Surrogate-model predictions

Within ML-estimated r2SCAN+rVV10, the body-centered cubic V(110)/orthorhombic LaYO3(001) interface (remark: this method failed a lab check: work of separation) is found to have an ideal work of separation (W_sep) of 2.5 J m-2. Within ML-estimated r2SCAN+rVV10, the cubic CaO(100)/cubic SrTe(100) interface is found to have an ideal work of separation (W_sep) of 0.6 J m-2. Within ML-estimated r2SCAN+rVV10, the cubic TiRu(111)/cubic PtAl(111) interface is found to have an ideal work of separation (W_sep) of 4.2 J m-2. the tetragonal V3B2(110)/orthorhombic Cs2P3(100) interface was studied in ML-estimated r2SCAN+rVV10 (remark: this method failed a lab check: work of separation), where its ideal work of separation (W_sep) equals 2.2 J m-2. Within ML-estimated r2SCAN+rVV10, the monoclinic HfTe3(001)/orthorhombic PdSi(101) interface is found to have an ideal work of separation (W_sep) of 0.9 J m-2. Within ML-estimated r2SCAN+rVV10, the face-centered cubic Rh(110)/tetragonal CuGaTe2(110) interface (remark: this method failed a lab check: work of separation) is found to have an ideal work of separation (W_sep) of 2.5 J m-2. Within ML-estimated r2SCAN+rVV10, the orthorhombic TiSi(110)/tetragonal Cr5B3(001) interface is found to have an ideal work of separation (W_sep) of 4.7 J m-2. Pm-3m YB6(110) on Pnma Cr3C2(100) was studied in ML-estimated r2SCAN+rVV10, where its ideal work of separation (W_sep) equals 4 J m-2. the orthorhombic PdGe(101)/CsCl-type HoRh(110) interface was studied in ML-estimated r2SCAN+rVV10, where its ideal work of separation (W_sep) equals 2.8 J m-2. the tetragonal WB(112)/tetragonal TiAlN2(001) [rock salt (100)] interface was studied in ML-estimated r2SCAN+rVV10, where its ideal work of separation (W_sep) equals 2.7 J m-2. the CuAu-type NbIr(101)/zircon-type HfSiO4(110) interface was studied in ML-estimated r2SCAN+rVV10 (remark: this method failed a lab check: work of separation), where its ideal work of separation (W_sep) equals 1.7 J m-2. I4/mmm MoSi2(110) on P6/mmm NbAu2(11-20) was studied in ML-estimated r2SCAN+rVV10, where its ideal work of separation (W_sep) equals 3.6 J m-2. Within ML-estimated r2SCAN+rVV10, the antifluorite Rh2P(110)/orthorhombic CoAsS(010) interface (remark: this method failed a lab check: work of separation) is found to have an ideal work of separation (W_sep) of 1.7 J m-2. the face-centered cubic Pd(111)/Td-TaIrTe4(001) interface was studied in ML-estimated r2SCAN+rVV10, where its ideal work of separation (W_sep) equals 1.8 J m-2. Within ML-estimated r2SCAN+rVV10, P63/mmc Os(10-10) on P63mc CdSe(10-10) (remark: this method failed a lab check: work of separation) is found to have an ideal work of separation (W_sep) of 1.8 J m-2. Ce(001) on MgTiO3(0001) (ilmenite structure) was studied in ML-estimated r2SCAN+rVV10 (remark: this method failed a lab check: a work of adhesion's change between two substrates), where its separation work equals 1.6 J m-2. the cubic AlAs(111)A/cubic Na2S(111) interface was studied in ML-estimated r2SCAN+rVV10, where its ideal work of separation (W_sep) equals 0.6 J m-2. Within ML-estimated r2SCAN+rVV10, Fm-3m Pt(100) on Fm-3m PbS(110) (remark: this method failed a lab check: work of separation) is found to have an ideal work of separation (W_sep) of 1.9 J m-2. Ce(001) on a LiCl(110) substrate was studied in ML-estimated r2SCAN+rVV10 (remark: this method failed a lab check: a work of adhesion's change between two substrates), where its separation work equals 0.6 J m-2. Within ML-estimated r2SCAN+rVV10, the cubic Si(111)/rhombohedral Sr2NI(0001) interface is found to have an ideal work of separation (W_sep) of 0.5 J m-2. Within ML-estimated r2SCAN+rVV10, the hexagonal VB2(10-12)/hexagonal YGa2(0001) interface is found to have an ideal work of separation (W_sep) of 3.2 J m-2. Within ML-estimated r2SCAN+rVV10, the L12 ThRh3(111)/hexagonal TaSi2(0001) interface is found to have an ideal work of separation (W_sep) of 4.3 J m-2. Within ML-estimated r2SCAN+rVV10, the orthorhombic Gd3GaO6(110)/B2 TlCl(100) interface is found to have an ideal work of separation (W_sep) of 0.6 J m-2. the tetragonal Nb3Si2(100)/hexagonal MgB2(10-10) interface was studied in ML-estimated r2SCAN+rVV10, where its ideal work of separation (W_sep) equals 4.5 J m-2. Within ML-estimated r2SCAN+rVV10, the tetragonal MnGa(001)/orthorhombic LaAsTe(001) interface (remark: this method failed a lab check: work of separation) is found to have an ideal work of separation (W_sep) of 1.8 J m-2. Within ML-estimated r2SCAN+rVV10, P4/mbm Mo3B2(201) on Pnnm RuP2(101) (remark: this method failed a lab check: work of separation) is found to have an ideal work of separation (W_sep) of 3.6 J m-2. the cubic CoGa(110)/monoclinic Ga2Se3(010) interface was studied in ML-estimated r2SCAN+rVV10 (remark: this method failed a lab check: work of separation), where its ideal work of separation (W_sep) equals 1 J m-2. the cubic ZrRu(111)/NaCl-type TbAs(100) interface was studied in ML-estimated r2SCAN+rVV10, where its ideal work of separation (W_sep) equals 2.7 J m-2. the cubic NbC(100)/trigonal BaMg2As2(10-11) interface was studied in ML-estimated r2SCAN+rVV10 (remark: this method failed a lab check: work of separation), where its ideal work of separation (W_sep) equals 0.7 J m-2. Cmcm ZrGe2(001) on Im-3m Mo(110) was studied in ML-estimated r2SCAN+rVV10, where its ideal work of separation (W_sep) equals 3.7 J m-2. Within ML-estimated r2SCAN+rVV10, the rhombohedral InSe(0001)/β-ThCl4(101) interface is found to have an ideal work of separation (W_sep) of 0.2 J m-2. P6322 Ni3N(0001) on Fm-3m Co2MnSi(110) was studied in ML-estimated r2SCAN+rVV10, where its ideal work of separation (W_sep) equals 4.3 J m-2.